stack of two PbLa2Nb4 monolayers by ML-r2SCAN+rVV10 (remark: this method failed a lab check) → work of separation W_sep 0.417 J/m²